Surrogate-model predictions

- I4/mmm TiGa3(112)/P-62m Pd2Ge(10-10) junction: surrogate r²SCAN+rVV10 W_sep 2.74 J m-2